# Neural-network predictions for materials that may not exist (not calculations)

| Compound | Space group | Method | Remark | Result |
|---|---|---|---|---|
| NaZnVO4 | P21/m | ML-r²SCAN + spin-orbit coupling | - | valence-band spin splitting 0.00 meV |
| ZnAs$_{19}$H$_{15}$NO$_2$ | Pna2$_1$ | ML-r²SCAN + spin-orbit coupling | - | valence-band spin-splitting strength α$_v$ 0.1083 eV Å |
| Y$_5$HfAl$_3$Si$_6$ | Imm2 | ML-r²SCAN | - | ε″ (interband, 2 eV) 19.1 |
| LiGa8CoAg4 | Fm-3m | ML-r²SCAN | - | smallest principal Drude plasma energy ħω_p 4.18 eV |
| Ca$_2$FeNi | Fm$\bar{3}$m | ML-r²SCAN | - | FM stabilisation energy against the most favourable competing order -15 meV per magnetic atom |
| Ho$_3$Cr$_3$CuSb$_3$O$_{19}$ | P1 | ML-r²SCAN+U | 4f levels left out | predicted slope of E$_g$ versus the natural logarithm of volume 0.34 eV |
| SrV$_2$O(RuO$_4$)$_2$ | Pnma | ML-r²SCAN+U shifted to the HSE06 gap | - | direct-transition absorption coefficient α(589 nm) 18.2 per μm |
| Ca$_5$MgO$_6$ | C2/m | ML-r²SCAN + spin-orbit coupling | - | valence-band spin-splitting strength α$_v$ 0.0000 eV Å |
| GaFe$_3$Sb$_2$(PO$_4$)$_6$ | P1 | ML-r²SCAN+U | - | energy offset of the next same-spin conduction band 0.06 eV |
| La$_4$Ru$_2$In | P1 | ML-r²SCAN | - | reflectance (λ = 550 nm) 54.6 % |
| BaSb8PtRhAu2 | P21/m | ML-r²SCAN+rVV10 | - | −Re(ε)/Im(ε) at a wavelength of 633 nm 0.04 |
| Ba$_2$Ti$_6$Mn$_2$Fe$_3$O$_{19}$ | Cmcm | ML-r²SCAN+U shifted to the HSE06 gap | - | predicted offset of the absorption onset above the band gap 0.145 eV |